Formula & Symmetry & Theory & Result \\
\hline
Er1 Ge1 Mg1 & Pnma, No. 62 & ML-r2SCAN meta-GGA & interband ε2 (0.5 eV) 37.5 \\
ordered Zr$_{0.75}$Ti$_{0.25}$As & P3m1, No. 156 & ML-r2SCAN meta-GGA & colour CIELAB (L*) 73.7 \\
Ag2 La2 Sr15 & R$\bar{3}$m, No. 166 & ML-r2SCAN meta-GGA & interband ε2 (3 eV) 2.83 \\
ordered AlP$_{0.5}$As$_{0.5}$ & I$\bar{4}$2d, No. 122 & ML-r²SCAN+rVV10 and r²SCAN & electron Frohlich coupling 0.251 \\